Machine-learning estimates, not calculations

crystal	functional	remark	work of separation [J m-2]
F-43m AlAs(111)A on P-3m1 CaMg2Bi2(0001)	ML-estimated r2SCAN+rVV10	-	1.06
rutile IrO2(101) on orthorhombic PtGe(011)	ML-estimated r2SCAN+rVV10	-	1.65
Na(110)/δ-MoN-type MoN(10−11)	ML-estimated r2SCAN+rVV10	this method has passed no lab check, and failed one on pairs that react	1.43
Y(0001) on TiSi2(001) (C49 structure)	ML-estimated r2SCAN+rVV10	this method has passed no lab check, and failed one on pairs that react	2.99
orthorhombic LaRh(010) on hexagonal Ti(0001)	ML-estimated r2SCAN+rVV10	-	2.78
marcasite-type CuSe2(010) on orthorhombic CuTe(001)	ML-estimated r2SCAN+rVV10	-	0.29
Ba(110)/ZrO2(100) (polar orthorhombic hafnia type)	ML-estimated r2SCAN+rVV10	this method failed a lab check: a work of adhesion's change between two substrates	1.4
CsCl-type ThTe(110) on hexagonal GaN(11-20)	ML-estimated r2SCAN+rVV10	this method failed a lab check: work of separation	1.89
I4/mcm Mo2B(211) on I41/amd YSi2(001)	ML-estimated r2SCAN+rVV10	-	3.57
hexagonal Cr2AlC(0001) on trigonal Li2CeP2(0001)	ML-estimated r2SCAN+rVV10	this method failed a lab check: work of separation	2.34
bcc W(110) on monoclinic BaBiO3(010)	ML-estimated r2SCAN+rVV10	this method failed a lab check: work of separation	3.45
tetragonal NbPd3(001) on cubic GaAs(100)	ML-estimated r2SCAN+rVV10	this method failed a lab check: work of separation	2.96